Estimates for ideal, clean interfaces

Task: estimate the surrogate r2SCAN+rVV10 result for Pm-3m RuAl(110) on F-43m SiC(110) (remark: this method failed a lab check: work of separation).
Answer: interface separation energy 4.3 J/m2

Q: What does surrogate r2SCAN+rVV10 give for tetragonal Nb3Si2(110) on a cubic Al(100) substrate?
A: The interface separation energy is 3.3 J/m2.

Task: estimate the surrogate r2SCAN+rVV10 result for trigonal Ta2C(0001) on a rhombohedral TeO3(01-12) substrate (remark: this method failed a lab check: work of separation).
Answer: interface separation energy 8.4 J/m2

Q: What does surrogate r2SCAN+rVV10 give for cubic YbHg(110) on a tetragonal CuGaS2(110) substrate (remark: this method failed a lab check: work of separation)?
A: The interface separation energy is 1.8 J/m2.

Task: estimate the surrogate r2SCAN+rVV10 result for cubic ScRh3(100) on a cubic RuSe2(100) substrate (remark: this method failed a lab check: work of separation).
Answer: interface separation energy 2.7 J/m2

Q: What does surrogate r2SCAN+rVV10 give for Pm-3m SmRh(111) on P42/mnm MoO2(101)?
A: The interface separation energy is 3.4 J/m2.

Q: What does surrogate r2SCAN+rVV10 give for I4/mmm Ca4P2O(001) on C2/c GdNbO4(110)?
A: The interface separation energy is 1.3 J/m2.

Q: What does surrogate r2SCAN+rVV10 give for Rh(111) deposited on corundum-type Ga2O3(11−20) (remark: this method failed a lab check: a work of adhesion's change between two substrates)?
A: The work of interfacial separation per unit area is 1.7 J/m2.

Q: What does surrogate r2SCAN+rVV10 give for P63/mmc MnBi(10-10) on P63mc CdS(11-20) (remark: this method failed a lab check: work of separation)?
A: The interface separation energy is 0.6 J/m2.

Task: estimate the surrogate r2SCAN+rVV10 result for monoclinic Pt6Si5(001) on a tetragonal RbAlF4(100) substrate (remark: this method failed a lab check: work of separation).
Answer: interface separation energy 0.4 J/m2

Task: estimate the surrogate r2SCAN+rVV10 result for hexagonal Sr(0001) on a hexagonal Os(0001) substrate.
Answer: interface separation energy 2.6 J/m2

Q: What does surrogate r2SCAN+rVV10 give for orthorhombic YGe(111) on a rhombohedral LiPb(10-11) substrate?
A: The interface separation energy is 1.2 J/m2.